Machine-learning estimates, not calculations

According to ML-estimated DFT-HSE06, Pd_i migration in InGaAs2 (space group P-4m2) (ordered zinc-blende, doubly positive) has a migration barrier of 0.53 eV.

At the ML-DFT-HSE06 level, Ta migration by the vacancy mechanism in SiC (space group P63mc) (4H, on C's site, paired with a vacancy of C, charge +2) shows a migration barrier of 5.77 eV.

According to ML-estimated DFT-HSE06, Sc_i migration in LaAlO3 (lanthanum aluminum oxide) (space group R-3c) (rhombohedral, singly positive) has a migration barrier of 1.42 eV.

According to ML-predicted DFT-r2SCAN, Co_i migration in TiO2 (titania) (space group P4_2/mnm) (rutile, doubly positive) has a migration barrier of 0.75 eV.

According to surrogate DFT-r2SCAN, H_i migration in SiO2 (silicon dioxide) (space group P3_221) (α-quartz, singly negative) has a migration barrier of 0.74 eV.

According to estimated DFT-r2SCAN, vacancy-mediated As diffusion on the O sublattice in BeO (beryllia) (space group P6_3mc) (wurtzite, singly negative) has a migration barrier of 4.9 eV.

According to estimated DFT-r2SCAN, vacancy-mediated Mg diffusion on the Si sublattice in Si (silicon) (space group Fd-3m) (diamond-cubic, net charge 0) has a migration barrier of 1.88 eV.

At the surrogate DFT-r2SCAN level, Pd_i migration in La2O3 (lanthanum(III) oxide) (space group P-3m1) (hexagonal, net charge 0) shows a migration barrier of 0.66 eV.

According to ML-DFT-r2SCAN, Zr_i migration in ZnS (zinc(II) sulfide) (space group F-43m) (zinc-blende, net charge 0) has a migration barrier of 1.2 eV.

At the ML-estimated DFT-HSE06 level, B_i migration in LiTaO3 (lithium tantalate) (space group R3c) (rhombohedral, singly negative) shows a migration barrier of 1.23 eV.

According to surrogate DFT-r2SCAN, P_i migration in HfSiO4 (hafnium orthosilicate) (space group I4_1/amd) (zircon-type, triply positive) has a migration barrier of 1.77 eV.

According to ML-estimated DFT-r2SCAN, vacancy-mediated La diffusion on the Ag sublattice in Ag (elemental silver) (space group Fm-3m) (fcc) has a migration barrier of 0.96 eV.

According to estimated DFT-HSE06, Ru migration by the interstitial mechanism in GaSb (space group F-43m) (zinc-blende, charge +2) has a migration barrier of 1.07 eV.

At the ML-predicted DFT-r2SCAN level, P_i migration in MgO (magnesia) (space group Fm-3m) (rock-salt, net charge +5) shows a migration barrier of 3.23 eV.

At the estimated DFT-r2SCAN level, Sb_i migration in GeO2 (germanium oxide) (space group P4_2/mnm) (rutile, net charge +5) shows a migration barrier of 1.92 eV.

According to surrogate DFT-r2SCAN, Ta_i migration in ZrO2 (zirconium oxide) (space group P2_1/c) (monoclinic, singly positive) has a migration barrier of 2.72 eV.

According to ML-estimated DFT-r2SCAN, vacancy-mediated Cl diffusion on the As sublattice in GaAs (gallium(III) arsenide) (space group F-43m) (zinc-blende, triply positive) has a migration barrier of 2.36 eV.

According to estimated DFT-r2SCAN, Cr_i migration in HfZrO4 (HZO) (space group Pc) (ordered ferroelectric, triply positive) has a migration barrier of 2.6 eV.

According to estimated DFT-r2SCAN, P migration by the vacancy mechanism in Ru (space group P63/mmc) (hcp, on Ru's site, paired with a vacancy of Ru) has a migration barrier of 1.71 eV.

According to ML-predicted DFT-HSE06, Hf migration by the interstitial mechanism in GaP (space group F-43m) (zinc-blende, charge +2) has a migration barrier of 1.75 eV.

According to ML-DFT-r2SCAN, vacancy-mediated Cd diffusion on the Si sublattice in NiSi (nickel monosilicide) (space group Pnma) (orthorhombic) has a migration barrier of 1.92 eV.

According to surrogate DFT-r2SCAN, Co_i migration in ZnTe (zinc telluride) (space group F-43m) (zinc-blende, net charge 0) has a migration barrier of 0.31 eV.

According to ML-DFT-r2SCAN, P migration by the vacancy mechanism in TiSi2 (space group Fddd) (C54, on Ti's site, paired with a vacancy of Ti) has a migration barrier of 3.48 eV.

According to ML-estimated DFT-r2SCAN, Zn_i migration in Si3N4 (silicon nitride) (space group P6_3/m) (β-phase, net charge 0) has a migration barrier of 0.13 eV.